Machine-learning estimates, not calculations

## MnIr (112)/Sb$_{2}$S$_{3}$ (100)
ML-r²SCAN+rVV10 results
remark: this method failed a lab check: work of separation
work of separation W$_{sep}$: 2 J m-2

## P63mc AlN(11-20) on Pnma Ca2Sn(001)
ML-r²SCAN+rVV10 results
work of separation W$_{sep}$: 1.3 J m-2

## YSi (111)/Ag$_{2}$GeO$_{3}$ (001)
ML-r²SCAN+rVV10 results
remark: this method failed a lab check: work of separation
work of separation W$_{sep}$: 2.4 J m-2

## HoS (100)/rhombohedral BaTiO$_{3}$ (11$\bar{2}$0)
ML-r²SCAN+rVV10 results
remark: this method failed a lab check: work of separation
work of separation W$_{sep}$: 1.6 J m-2

## I4/mmm MoSi2(101) on Ia-3 Gd2O3(110)
ML-r²SCAN+rVV10 results
remark: this method failed a lab check: work of separation
work of separation W$_{sep}$: 1.4 J m-2

## AuZn (111)/α-W (110)
ML-r²SCAN+rVV10 results
work of separation W$_{sep}$: 3.5 J m-2

## Im-3m V(111) on Fm-3m Ar(111)
ML-r²SCAN+rVV10 results
remark: this method failed a lab check: work of separation
work of separation W$_{sep}$: 0.1 J m-2

## SrSn (001)/NiB (110)
ML-r²SCAN+rVV10 results
work of separation W$_{sep}$: 1.9 J m-2

## I-43m Pd16S7(110) on Fm-3m Co(100)
ML-r²SCAN+rVV10 results
work of separation W$_{sep}$: 3.2 J m-2

## PtGe$_{2}$ (010)/KCl (100)
ML-r²SCAN+rVV10 results
remark: this method failed a lab check: work of separation
work of separation W$_{sep}$: 0.3 J m-2

## I4/mmm Sr4P2O(001) on F-43m YPtSb(100)
ML-r²SCAN+rVV10 results
work of separation W$_{sep}$: 1.4 J m-2

## P-3m1 HfTe2(0001) on F-43m GaAs(111)A
ML-r²SCAN+rVV10 results
remark: this method failed a lab check: work of separation
work of separation W$_{sep}$: 0.5 J m-2

## Au (110)/Co$_{2}$FeAl (100)
ML-r²SCAN+rVV10 results
work of separation W$_{sep}$: 3.4 J m-2

## Pnnm OsP2(010) on P63/mmc BN(0001)
ML-r²SCAN+rVV10 results
work of separation W$_{sep}$: 0.3 J m-2

## cubic TaN (100)/CaMg$_{2}$N$_{2}$ (0001)
ML-r²SCAN+rVV10 results
remark: this method failed a lab check: work of separation
work of separation W$_{sep}$: 1.6 J m-2

## CuCl (110)/Y$_{3}$TaO$_{7}$ (100)
ML-r²SCAN+rVV10 results
work of separation W$_{sep}$: 0.4 J m-2

## Pt(001) on MoB2(10−14) (rhombohedral MoB2 structure)
ML-r²SCAN+rVV10 results
remark: this method has passed no lab check, and failed one on pairs that react
work of separation W$_{sep}$: 4.4 J m-2

## tetragonal YSi$_{2}$ (103)/ZrRu (110)
ML-r²SCAN+rVV10 results
work of separation W$_{sep}$: 3.1 J m-2

## P42/mnm MoO2(001) on P-3m1 ZrTe2(0001)
ML-r²SCAN+rVV10 results
work of separation W$_{sep}$: 0.8 J m-2

## Co$_{2}$MnGa (111)/MgO$_{2}$H$_{2}$ (0001)
ML-r²SCAN+rVV10 results
remark: this method failed a lab check: work of separation
work of separation W$_{sep}$: 0.6 J m-2

## Ga (010) deposited on diamond-structured C (110)
ML-r²SCAN+rVV10 results
remark: this method failed its lab check
work of separation W$_{sep}$: 3.2 J m-2

## Ta$_{2}$Ni (110)/CuAl (10$\bar{1}$)
ML-r²SCAN+rVV10 results
work of separation W$_{sep}$: 4.8 J m-2

## I41/amd Zr9S2(101) on R-3 ZnSnF6(01-12)
ML-r²SCAN+rVV10 results
remark: this method failed a lab check: work of separation
work of separation W$_{sep}$: 3.2 J m-2

## Zr$_{3}$Al$_{3}$C$_{5}$ (0001)/LaGa$_{2}$ (0001)
ML-r²SCAN+rVV10 results
work of separation W$_{sep}$: 2.4 J m-2

## P63/mmc BN(0001) on Pnma LaAsTe(101)
ML-r²SCAN+rVV10 results
work of separation W$_{sep}$: 0.3 J m-2

## P6/mmm NbAu2(10-11) on P4132 Mo3Al2C(110)
ML-r²SCAN+rVV10 results
work of separation W$_{sep}$: 3.6 J m-2

## BaMgF$_{4}$ (010)/Sc$_{4}$C$_{3}$ (110)
ML-r²SCAN+rVV10 results
work of separation W$_{sep}$: 1.2 J m-2

## WP$_{2}$ (010)/IrSi (101)
ML-r²SCAN+rVV10 results
work of separation W$_{sep}$: 2.1 J m-2

## CuGaSe$_{2}$ (103)/OsP$_{2}$ (010)
ML-r²SCAN+rVV10 results
work of separation W$_{sep}$: 1.3 J m-2

## KPrS$_{2}$ (0001)/tetragonal BaTiO$_{3}$ (110)
ML-r²SCAN+rVV10 results
work of separation W$_{sep}$: 0.4 J m-2

## CeO$_{2}$ (110)/TiNb$_{3}$O$_{6}$ (10$\bar{1}$1)
ML-r²SCAN+rVV10 results
work of separation W$_{sep}$: 2.2 J m-2

## Pb (111)/SrTiO$_{3}$ (100)
ML-r²SCAN+rVV10 results
remark: this method failed a lab check: work of separation
work of separation W$_{sep}$: 0.6 J m-2